Formula; Symmetry; Functional; Optical absorption per unit volume of a small spherical particle in water between 700 and 1350 nm [μm²/μm³]
Pd6AuAs; No. 10; ML-DFT-r2SCAN; 4.4
Pt2GeSi; No. 11; ML-DFT-r2SCAN; 7.1
SrCo2Au2Al; No. 63; ML-DFT-r2SCAN; 4.9
CuHTe; No. 2; ML-r²SCAN+rVV10; 9
CaSr2Zn9; No. 166; ML-DFT-r2SCAN; 3.1
Au4SnBi; F-43m; ML-DFT-r2SCAN; 4.3
Ac2Te5; P-6; ML-r²SCAN+rVV10; 6.8
Mg10AlZnCu2Sb3; No. 12; ML-DFT-r2SCAN; 4.0
Ir2TeO4; No. 12; ML-DFT-r2SCAN; 7.8
AlZnCu2Pt2; No. 59; ML-DFT-r2SCAN; 3.7
Y10Zn7Ir8Pd; No. 187; ML-DFT-r2SCAN; 4.7
TbAgBa; No. 186; ML-DFT-r2SCAN; 7.0
LaPt3Se4; No. 223; ML-DFT-r2SCAN; 4.9
BaCd2SnSb; No. 11; ML-DFT-r2SCAN; 5.5
SnCoNi4Ga2; P4/mmm; ML-DFT-r2SCAN; 6.1
Zr4CuO; No. 65; ML-DFT-r2SCAN; 4.5
TiLi; Cmcm; ML-DFT-r2SCAN; 4.4
Pd2GeSb; No. 26; ML-DFT-r2SCAN; 4.8
YMg2TaCu3Ru2; No. 194; ML-DFT-r2SCAN; 4.6
KNa2Ti4Mo2N8; No. 1; ML-DFT-r2SCAN; 7.4
Sr2Cu3Al6; No. 189; ML-DFT-r2SCAN; 4.7
Ni3Ag; No. 139; ML-DFT-r2SCAN; 3.6
La4Au3Ga; P4/mmm; ML-DFT-r2SCAN; 5.5
Sr2Cu12Zn5; No. 166; ML-DFT-r2SCAN; 2.2
Ta21Ni2Bi6; No. 10; ML-DFT-r2SCAN; 4.4
LaMg13Sc5CuAu3; No. 12; ML-DFT-r2SCAN; 4.9
La5Zr3; No. 65; ML-DFT-r2SCAN; 3.3
Ca2Cu5Zn4; Fmmm; ML-DFT-r2SCAN; 3.2
Nb3Fe3Co2B15Mo6; No. 111; ML-DFT-r2SCAN; 3.8
Ga4Fe3SN4; No. 12; ML-DFT-r2SCAN; 4.8
PdAgZn5; No. 74; ML-DFT-r2SCAN; 3.4
Ca9Mg10Zn8Ga; No. 166; ML-DFT-r2SCAN; 3.5